- monoclinic Al2O9Pr4 (space group P21/c, no. 14), neutral O vacancy, μ_O at the O-rich limit: ML-HSE06 formation energy 6.28 eV